{"compound": "Au2Al", "space_group": "#139", "method": "ML-r2SCAN", "CIELAB lightness L*": 82.5}
{"compound": "Cu(001) on YB6(111) (calcium hexaboride structure)", "method": "ML-r2SCAN+rVV10", "remark": "this method failed a lab check", "Young's contact angle [degrees]": 83}